Estimates for ideal, clean interfaces

Crystal	Functional	Remark	Result
Pb(001) on BaWO4(001) (scheelite structure)	ML-r²SCAN+rVV10	this method failed a lab check: a work of adhesion's change between two substrates	interfacial cleavage energy 0.31 J/m^2
P-3m1 Tm2O2S(0001) on I-4 BPO4(100)	ML-r²SCAN+rVV10	-	work of separation (WoS) 0.72 J/m^2